Estimates, from a fitted model

For each compound: ML-estimated heat of formation [eV/atom]; ML-estimated volume per atom [Å³ per atom]
U-Sn compound USn$_{2}$ -0.33, 25.9
PaF4 (I41/amd) -4.0, 14.22
AcF3 -4.4, 15.34
B1.0555Pu3.1665C -0.31, 18.39
PaErRb$_{4}$KF$_{13}$ -3.7, 18.01
neptunium silver sulfide NpAg$_{4}$S$_{5}$ -0.62, 21.1
Th-Pd compound Th$_{3}$Pd$_{2}$ -0.68, 26.0
HfU2H4S10 -1.0, 21.4
CdTiUCaO$_{7}$ -3.0, 12.87
U0.3MoTe0.7O6 -1.8, 14.93
plutonium disulfide -1.9, 20.7
yttrium thorium iron oxide Y$_{2.93}$Th$_{0.07}$Fe$_{5}$O$_{12}$ -2.6, 11.89
U-Cr compound UCr$_{2}$ 0.07, 15.64
barium protactinium oxide BaPa$_{2}$O$_{6}$ -3.8, 15.83
orthorhombic Pu-Re compound PuRe$_{4}$ (Cmmm) -0.10, 17.04
neptunium titanium silver oxide Np$_{2}$Ti$_{2}$Ag$_{8}$O$_{13}$ -1.8, 13.87
PuBi -0.79, 32.6
U-Ti compound U$_{3}$Ti -0.09, 20.1
zirconium neptunium bromide Zr$_{0.92}$Np$_{0.08}$Br$_{2.87}$ -1.6, 31.2